# Estimates from a network trained on simulations

1. Tb3TaMn4Si7 [P-3m1, No. 164]: ML-DFT (r2SCAN) plasma frequency ωp 1.6 eV
2. Mn2Co [C2/m, No. 12]: ML-DFT (r2SCAN) plasma frequency ωp 2.6 eV
3. Zr4VN5 [Immm]: ML-DFT (r2SCAN) plasma energy ħω_p (r2SCAN) 4.1 eV
4. La2Ir10PdPt4Rh3 [C2/m]: ML-DFT (r2SCAN) plasma frequency ωp 3.4 eV
5. Ga5Rh6Sb [Immm]: ML-DFT (r2SCAN) plasma frequency ωp 4.7 eV
6. Tb6Er2YSc3 [C2/m]: ML-DFT (r2SCAN) plasma frequency ωp 2.3 eV
7. LaCo6Zn6 [Aea2]: ML-DFT (r2SCAN) plasma frequency ωp 3.2 eV
8. NiSn3As4 [I-42m, No. 121]: ML-r²SCAN+rVV10 plasma frequency ωp 1.3 eV
9. Mg8Sc8Al7GaAu8 [R3m]: ML-DFT (r2SCAN) plasma frequency ωp 2.6 eV
10. NbCo3C [Pm-3m, No. 221]: ML-DFT (r2SCAN) plasma frequency ωp 2.9 eV
11. UNi2Al3 [P6/mmm, No. 191]: ML-DFT (r2SCAN) plasma frequency ωp 3.2 eV
12. ZrBeSi [P-6m2, No. 187]: ML-DFT (r2SCAN) plasma energy ħω_p (r2SCAN) 2.2 eV